Machine-learning estimates, not calculations

Task: estimate the surrogate HSE06 result for migration of the Bi_C–V_C pair in 4H-CSi in P63mc (q=-1).
Answer: migration barrier 4.82 eV